crystal & symmetry & system & functional & result \\
\hline
silver sulfide & Pn$\bar{3}$m & (1 0 0) slab, from the bulk band edges & ML-r2SCAN & E$_{vac}$ − E$_{CBM}$ 4.27 eV \\
Ba-Au-Zn compound Ba$_{2}$Au$_{3}$Zn$_{6}$ & P$\bar{6}$2m & - & ML-r2SCAN & largest principal plasma frequency 5.04 eV \\
strontium iron nitride (Sr$_{2}$FeN) & P4/mmm & - & ML-r²SCAN+rVV10 & cohesive energy (E$_{coh}$) 3.87 eV/atom \\
MgAl2Ti3O10 & P-1 & - & ML-r2SCAN & C$_{12}$ 132 GPa \\